Surrogate-model predictions

Pm-3m ZrRu(100)/Fm-3m LaSb(100) junction; ML-r2SCAN+rVV10; work of interfacial separation 3.2 J/m²
I4_1md NbP(103)/Cmmm Ta5B6(010) junction; ML-r2SCAN+rVV10; work of interfacial separation 3.9 J/m²
Pm-3m YbHg(111)/Im-3m W(111) junction; ML-r2SCAN+rVV10; work of interfacial separation 2.6 J/m²
Fm-3m ZrC(100) on I4/m Ti5Te4(100); ML-r2SCAN+rVV10; work of interfacial separation 0.6 J/m²
Ru-terminated RuSi(111) (caesium chloride type)–Re(0001) interface; ML-r2SCAN+rVV10 (remark: this method has passed no lab check, and failed one on pairs that react); work of separation (WoS) 4.2 J/m²
P6_3/mmc Ti(0001)/Cmcm NbB(001) junction; ML-r2SCAN+rVV10; work of interfacial separation 5 J/m²
P6_3/mmc PtSn(10-11)/Cmcm BaPd(010) junction; ML-r2SCAN+rVV10; work of interfacial separation 1.8 J/m²
Fm-3m Rb2PbCl6(111)/P4_2/nmc HfO2(101) junction; ML-r2SCAN+rVV10; work of interfacial separation 0.5 J/m²
P-3m1 TiTe2(0001)/Pm-3m BaMoO3(111) junction; ML-r2SCAN+rVV10; work of interfacial separation 1.6 J/m²
P4_2/nmc HfO2(100)/P4/nmm LiOH(001) junction; ML-r2SCAN+rVV10; work of interfacial separation 0.9 J/m²
C2/m TaAs2(20-1)/I4/mcm Zr2Si(101) junction; ML-r2SCAN+rVV10; work of interfacial separation 2.9 J/m²
Fd-3m TiW(111) [bcc (111)]/R-3 CaSnF6(01-12) junction; ML-r2SCAN+rVV10 (remark: this method failed a lab check: work of separation); work of interfacial separation 3.7 J/m²
P4/mmm K2PdCl4(100) on R-3m KDyS2(0001); ML-r2SCAN+rVV10; work of interfacial separation 0.8 J/m²
Fm-3m Co2MnAl(100) on F-43m InP(100); ML-r2SCAN+rVV10 (remark: this method failed a lab check: work of separation); work of interfacial separation 3 J/m²
Pm-3m SrMg(100)/Pm-3m Cu3Au(100) junction; ML-r2SCAN+rVV10; work of interfacial separation 2.5 J/m²
Fm-3m Au(100)/Fm-3m YB12(100) junction; ML-r2SCAN+rVV10; work of interfacial separation 2.2 J/m²
P4/mmm MnPt(001)/C2/c ZrMo2O8(001) junction; ML-r2SCAN+rVV10 (remark: this method failed a lab check: work of separation); work of interfacial separation 2.2 J/m²
CuAu(101) on Sr-ended SrZrO3(101) (orthorhombic perovskite structure); ML-r2SCAN+rVV10 (remark: this method failed a lab check: a work of adhesion's change between two substrates); work of separation (WoS) 0.9 J/m²
R-3m PdCoO2(0001) on Fm-3m ThSe(100); ML-r2SCAN+rVV10; work of interfacial separation 4.7 J/m²
Pm-3m TbMg(100) on Cmcm ZrGe2(021); ML-r2SCAN+rVV10; work of interfacial separation 2.7 J/m²
B-terminated ScB2(11−21) (aluminium diboride type)–CoAl(110) interface; ML-r2SCAN+rVV10 (remark: this method has passed no lab check, and failed one on pairs that react); work of separation (WoS) 4.1 J/m²
I4/mmm Pt2Si(112)/Pm-3m YbHg(100) junction; ML-r2SCAN+rVV10; work of interfacial separation 3.4 J/m²
Pnma SrHfO3(010)/I-42m Cu2CdGeSe4(001) junction; ML-r2SCAN+rVV10; work of interfacial separation 0.9 J/m²
P-3m1 Co2AlSi2(01-11)/Pnma La2TiO5(001) junction; ML-r2SCAN+rVV10 (remark: this method failed a lab check: work of separation); work of interfacial separation 1.8 J/m²